In place of calculations or measurements, all entries below give a machine-learned model's estimate of what the named method would yield. Some random noise has been added.

This section concerns Ti-terminated aluminium diboride-type TiB2(0001) covered first with 14.4 atoms/nm² of carbon and then with Au(111) (remark: not checked against measurements), whose separation energy per unit area (after relaxation, impurity kept on the side that minimizes the energy) in ML-r2SCAN is 0.8 J m⁻².
Checked the ML-r2SCAN+rVV10 interfacial work of separation (both surfaces relaxed, impurity retained by the one that binds it more strongly) for rutile-type IrO2(110) coated with Ag(111), with 3.6 atoms of carbon per square nanometre at the boundary (remark: this method has passed no lab check, and failed one on pairs that react) and got 0.4 J m⁻².
This section concerns Mo(110) on Sr-terminated orthorhombic perovskite-type SrHfO3(101) with boron at a coverage of 0.89 ML between them (remark: not checked against measurements), whose relaxed separation work (lower of the values for leaving the impurity on the film or on the substrate) in ML-r2SCAN is 1.5 J m⁻².
If you need the relaxed separation work for Re(0001) on anti-anatase-type Mo2N(001) with 12.2 chlorine atoms per square nanometre trapped beneath the film (remark: not checked against measurements), ML-r2SCAN gives about 1.9 J m⁻².
Within the ML-r2SCAN+rVV10 approximation, the relaxed work of adhesion for the NiAl(110)/rhenium diboride-type ReB2(11-20) interface after the addition of magnesium at a coverage of 1/2 ML (remark: this method has passed no lab check, and failed one on pairs that react) takes the value 2.07 J m⁻².
The relaxed separation work (lower of the values for leaving the impurity on the film or on the substrate) for ZrO2(101) (tetragonal zirconia type) coated with Ir(111), with silicon at a dose of 1.1e15 cm^-2 at the boundary (remark: not checked against measurements), according to ML-r2SCAN, is 1.1 J m⁻².
Method: ML-r2SCAN; property: relaxed work of separation; structure: Re(0001) on HfO2(101) (tetragonal zirconia type) with chlorine at a coverage of 3/4 ML where the two meet (remark: not checked against measurements); value: 0.38 J m⁻².
ML-r2SCAN predicts the interfacial work of separation for β-YF3-type YF3(111) coated with RuAl(110), with chlorine at 6.7 atoms per nm² at the boundary (remark: not checked against measurements) to be 0.13 J m⁻².
For Sr(001) deposited over a sheet density of 2.4e14 chlorine atoms per cm² on CrB-type YSi(010) (remark: this method has passed no lab check, and failed one on pairs that react), the relaxed interfacial work of separation expected from ML-r2SCAN+rVV10 is 1.0 J m⁻².
